Surrogate-model predictions

Task: estimate the ML-r²SCAN+rVV10 result for the rhombohedral KHoS2(10-14)/tetragonal Ba2SnO4(001) interface.
Answer: ideal work of separation 1.08 J/m^2

Task: estimate the ML-r²SCAN+rVV10 result for the interface between In(101) and Mo5Si3(101) (remark: this method has passed no lab check, and failed one on pairs that react).
Answer: ideal work of separation 2.32 J/m^2

Q: What does ML-r²SCAN+rVV10 give for the hexagonal CuS(0001)/cubic Nb3Au(111) interface?
A: The ideal work of separation is 4.17 J/m^2.

Task: estimate the ML-r²SCAN+rVV10 result for the orthorhombic PtGe(001)/cubic Nb3Au(100) interface.
Answer: ideal work of separation 3.64 J/m^2

Q: What does ML-r²SCAN+rVV10 give for Fm-3m Yb(100) on Pnma GdGaO3(100) (remark: this method failed a lab check: work of separation)?
A: The ideal work of separation is 1.35 J/m^2.

Task: estimate the ML-r²SCAN+rVV10 result for P-3m1 PdTe2(0001) on Ccce AuSn4(110).
Answer: ideal work of separation 0.63 J/m^2

Q: What does ML-r²SCAN+rVV10 give for the tetragonal ZnSb2O6(100)/rhombohedral IrF3(10-11) interface?
A: The ideal work of separation is 1.19 J/m^2.

Task: estimate the ML-r²SCAN+rVV10 result for the cubic RuAl(100)/cubic Ca2Ta2O7(100) interface (remark: this method failed a lab check: work of separation).
Answer: ideal work of separation 1.41 J/m^2

Task: estimate the ML-r²SCAN+rVV10 result for the cubic MgAg(100)/tetragonal CuAl2(110) interface.
Answer: ideal work of separation 2.09 J/m^2

Task: estimate the ML-r²SCAN+rVV10 result for the interface between Tl(0001) and brookite-structured TiO2(001) (remark: this method failed a lab check: a work of adhesion's change between two substrates).
Answer: ideal work of separation 0.5 J/m^2

Task: estimate the ML-r²SCAN+rVV10 result for the cubic Nb(111)/rhombohedral RbTbSe2(10-11) interface (remark: this method failed a lab check: work of separation).
Answer: ideal work of separation 1.31 J/m^2

Task: estimate the ML-r²SCAN+rVV10 result for Fe(110) on Zr-ended SrZrO3(101) (orthorhombic perovskite structure) (remark: this method failed a lab check: a work of adhesion's change between two substrates).
Answer: ideal work of separation 1.69 J/m^2

Task: estimate the ML-r²SCAN+rVV10 result for the cubic LiF(100)/orthorhombic FeP2(101) interface.
Answer: ideal work of separation 0.39 J/m^2

Q: What does ML-r²SCAN+rVV10 give for R-3c LaAlO3(10-14) on Ia-3 Y2O3(110)?
A: The ideal work of separation is 1.7 J/m^2.

Q: What does ML-r²SCAN+rVV10 give for the interface between AgMg(110) and VSi-terminated V3Si(001) (remark: this method has passed no lab check, and failed one on pairs that react)?
A: The ideal work of separation is 2.58 J/m^2.

Q: What does ML-r²SCAN+rVV10 give for Imm2 Cu2SnTe3(010) on P6222 CrSi2(10-10) (remark: this method failed a lab check: work of separation)?
A: The ideal work of separation is 1.83 J/m^2.

Task: estimate the ML-r²SCAN+rVV10 result for the tetragonal NbAs(001)/monoclinic NbAs2(20-1) interface.
Answer: ideal work of separation 3.91 J/m^2

Q: What does ML-r²SCAN+rVV10 give for Fm-3m ThN(100) on R-3 Mo3Te4(10-11)?
A: The ideal work of separation is 1.82 J/m^2.

Q: What does ML-r²SCAN+rVV10 give for P63/mcm Hf5Ge3(10-10) on Fd-3m HfW2(100)?
A: The ideal work of separation is 4.47 J/m^2.

Q: What does ML-r²SCAN+rVV10 give for P4/nmm LaOF(100) on Fd-3m Ca2Nb2O7(110)?
A: The ideal work of separation is 1.09 J/m^2.

Task: estimate the ML-r²SCAN+rVV10 result for the tetragonal MnO2(100)/orthorhombic GeSe(100) interface.
Answer: ideal work of separation 0.65 J/m^2

Task: estimate the ML-r²SCAN+rVV10 result for the orthorhombic ScSi(111)/monoclinic GdTaO4(010) interface (remark: this method failed a lab check: work of separation).
Answer: ideal work of separation 1.08 J/m^2

Q: What does ML-r²SCAN+rVV10 give for Pm-3m HfRu(100) on Fm-3m MnS(100) (remark: this method failed a lab check: work of separation)?
A: The ideal work of separation is 2.61 J/m^2.

Q: What does ML-r²SCAN+rVV10 give for the interface between RuAl(110) and B-terminated TiB2(0001) (remark: this method has passed no lab check, and failed one on pairs that react)?
A: The ideal work of separation is 4.98 J/m^2.